Note: every value here is a machine-learned estimate of the named method's result; none was calculated or measured. Some random noise has been added.

Checked the surrogate r2SCAN relaxed film-substrate work of separation for Ag(111)/Mo5Si3(101) (W5Si3 structure) with S at 13.5 atoms per nm² between film and substrate (remark: not checked against measurements) and got 0.4 J/m2.
If surrogate r2SCAN+rVV10 is used for NiAl(110) on olivine-type BeAl2O4(100) with Cl at a coverage of 1/4 ML where the two meet (remark: this method failed a lab check: a work of adhesion's change between two substrates), the resulting work of separation is about 0.9 J/m2.
What does surrogate r2SCAN+rVV10 give for the relaxed film-substrate work of separation of Ni(001) on TaN(001) (rock salt structure) with S at 3/4 monolayer coverage trapped beneath the film (remark: this method has passed no lab check, and failed one on pairs that react)? 1.7 J/m2.
Based on surrogate r2SCAN+rVV10, the film-substrate work of separation (including relaxation, with the impurity remaining on the surface where it is more stable) for an interface holding 8.4e14 atoms/cm² of H between Ta(110) and Al2O3(11-20) (corundum structure) (remark: this method failed a lab check: a work of adhesion's change between two substrates) is estimated at 1.7 J/m².
For Mo(110) deposited over 6.5e14 atoms/cm² of Zr on anti-anatase-type Mo2N(001) (remark: not checked against measurements), surrogate r2SCAN gives the relaxed separation work (lower of the values for leaving the impurity on the film or on the substrate) as 2.60 J/m2.
The relaxed separation work obtained with surrogate r2SCAN for the Ir(111)-on-V-ended aluminium diboride-type VB2(0001) interface carrying 5.6 atoms/nm² of H (remark: not checked against measurements) is 4.4 J/m2.
Method: surrogate r2SCAN; property: relaxed work of adhesion; structure: Fe(110) on caesium chloride-type RuSi(110) with 0.17 ML of F trapped beneath the film (remark: not checked against measurements); value: 3.1 J/m2.
For an interface holding 1.3e15 atoms/cm² of Cl between Rh(001) and AlF3(10-10) (rhombohedral trifluoride structure) (remark: not checked against measurements), the relaxed interfacial work of separation expected from surrogate r2SCAN is 0.2 J/m².
Using surrogate r2SCAN, we find that the work of adhesion (energy per area to part the interface into relaxed surfaces, leaving the impurity where the energy is lower) for SnO2(110) (rutile structure) coated with Ag(001), with S impurities at 3.5e14 cm⁻² at the boundary (remark: not checked against measurements) is 0.7 J/m2.
In surrogate r2SCAN, the relaxed interfacial work of separation associated with Ga(010) deposited over B at 1.45 monolayer coverage on rutile-type MgF2(100) (remark: not checked against measurements) is 0.1 J/m2.
Turning to the W(110)/CaO(110) (rock salt structure) interface with B at a coverage of 0.89 ML (remark: this method failed a lab check: a work of adhesion's change between two substrates), the surrogate r2SCAN+rVV10 relaxed work of separation amounts to about 2.7 J/m².
In the case of Ir(111)/B-ended aluminium diboride-type VB2(0001) with 11.1 atoms of Mg per square nanometre between film and substrate (remark: not checked against measurements), the work of separation from surrogate r2SCAN is 3.23 J/m².
For the work of separation (relaxed separated slabs minus the joined interface, per unit area, with the impurity on its preferred side) for the Cr(110)/Pb-ended tetragonal perovskite-type PbTiO3(100) junction incorporating 12.2 B atoms per square nanometre (remark: not checked against measurements), the surrogate r2SCAN value is 1.10 J/m².
According to surrogate r2SCAN, the work of separation after relaxation for Pd(001) on MoO2(-101) (tugarinovite structure) with a sheet density of 1.1e15 Cr atoms per cm² where the two meet (remark: not checked against measurements) equals about 2.3 J/m².
Within surrogate r2SCAN+rVV10, the relaxed film-substrate work of separation for zircon-type ZrSiO4(100) covered first with Cl at a coverage of 1.00 ML and then with Sn(100) (remark: this method failed a lab check: a work of adhesion's change between two substrates) comes to about 0.28 J/m2.
